Estimates for ideal, clean interfaces

* Im-3m Fe(110) on P-3m1 CaMg2As2(0001): ML-r2SCAN+rVV10 (remark: this method failed a lab check: work of separation) work of separation (WoS) 1.45 J/m2
* Zr3GeO8(101) [I-42m] with a Zr3Al3C5(0001) [P63/mmc] overlayer: ML-r2SCAN+rVV10 (remark: this method failed a lab check: work of separation) work of separation (WoS) 2.55 J/m2
* La(001) on LaScO3(010) (orthorhombic perovskite structure): ML-r2SCAN+rVV10 (remark: this method failed a lab check: a work of adhesion's change between two substrates) interfacial cleavage energy 2.07 J/m2
* CsO(010) [Immm] with a TbHg(100) [Pm-3m] overlayer: ML-r2SCAN+rVV10 (remark: this method failed a lab check: work of separation) work of separation (WoS) 2.23 J/m2
* TiSi2(010) [Cmcm] with a Lu(10-10) [P63/mmc] overlayer: ML-r2SCAN+rVV10 work of separation (WoS) 3.61 J/m2
* V(110) on MgTiO3(0001): ML-r2SCAN+rVV10 (remark: this method failed a lab check: a work of adhesion's change between two substrates) interfacial cleavage energy 2.13 J/m2
* Al(001) on Ta2C(01−11): ML-r2SCAN+rVV10 (remark: this method has passed no lab check, and failed one on pairs that react) interfacial cleavage energy 3.08 J/m2
* Ba3As2O8(0001) [R-3m] with a CaF2(111) [Fm-3m] overlayer: ML-r2SCAN+rVV10 work of separation (WoS) 0.34 J/m2
* TaMoN(001) [P4/nmm] with a Ta2Se(001) [P4/nmm] overlayer: ML-r2SCAN+rVV10 work of separation (WoS) 0.93 J/m2
* P63/mmc La(0001) on Fm-3m ScN(100): ML-r2SCAN+rVV10 (remark: this method failed a lab check: work of separation) work of separation (WoS) 1.57 J/m2
* Fd-3m LiGa(111) on Pnma Co2Si(101): ML-r2SCAN+rVV10 work of separation (WoS) 2.31 J/m2
* P21/c TaON(100) on I4/mmm CsAuCl3(001): ML-r2SCAN+rVV10 work of separation (WoS) 0.29 J/m2
* P6/mmm ZrB2(10-11) on P6322 Ni3N(10-11): ML-r2SCAN+rVV10 work of separation (WoS) 4.19 J/m2
* Ar(100) [Fm-3m] with a ScTaO4(110) [P2/c] overlayer: ML-r2SCAN+rVV10 work of separation (WoS) 0.15 J/m2
* I4/mmm WSi2(001) on P4/mmm FeNi(001): ML-r2SCAN+rVV10 work of separation (WoS) 4.03 J/m2
* Ti2GaN(0001) [P63/mmc] with a Hf3AlN(010) [Cmcm] overlayer: ML-r2SCAN+rVV10 work of separation (WoS) 3.96 J/m2
* LaGaO3(001) [Pnma] with a ZnS(100) [F-43m] overlayer: ML-r2SCAN+rVV10 work of separation (WoS) 0.93 J/m2
* SrF2(110) [Fm-3m] with a CdSiAs2(101) [I-42d] overlayer: ML-r2SCAN+rVV10 work of separation (WoS) 0.34 J/m2
* Sr4As2O(001) [I4/mmm] with a NbO(100) [Pm-3m] overlayer: ML-r2SCAN+rVV10 (remark: this method failed a lab check: work of separation) work of separation (WoS) 1.62 J/m2
* HfS2(0001) [P-3m1] with a 6H SiC(10-10) overlayer: ML-r2SCAN+rVV10 work of separation (WoS) 0.64 J/m2
* C2/m SrBi2O4(100) on P4/nmm SrHCl(001): ML-r2SCAN+rVV10 work of separation (WoS) 0.18 J/m2
* MgO2H2(0001) [P-3m1] with an Yb(111) [Fm-3m] overlayer: ML-r2SCAN+rVV10 (remark: this method failed a lab check: work of separation) work of separation (WoS) 0.46 J/m2
* Mo(110) [Im-3m] with a HfRu(111) [Pm-3m] overlayer: ML-r2SCAN+rVV10 work of separation (WoS) 4.83 J/m2
* R-3m NaHF2(01-12) on I-42d SiO2(001): ML-r2SCAN+rVV10 work of separation (WoS) 1.93 J/m2